Surrogate-model predictions

Formula & Method & Remark & Work of separation (WoS) [J/m2] \\
\hline
dinickel germanide (100) on GeAsSe(001) & ML-predicted r2SCAN+rVV10 & this method failed a lab check: work of separation & 1.13 \\
Co2Al9(001) on 1T'-MoTe2(001) & ML-predicted r2SCAN+rVV10 & - & 0.81 \\
PdHg(110) on Nb3B4(001) & ML-predicted r2SCAN+rVV10 & - & 3.06 \\
cobalt digermanide (201) on KLaTe2(11-20) & ML-predicted r2SCAN+rVV10 & this method failed a lab check: work of separation & 0.83 \\
Im-3m Fe(100) on P6/mmm YbSi2(11-20) & ML-predicted r2SCAN+rVV10 & - & 3.71 \\
molybdenum mononitride (10-10) on platinum(111) & ML-predicted r2SCAN+rVV10 & - & 3.49 \\
tungsten mononitride (10-10) on dysprosium dihydride (110) & ML-predicted r2SCAN+rVV10 & - & 2.06 \\
YGe(111) on ruthenium(10-10) & ML-predicted r2SCAN+rVV10 & - & 3.5 \\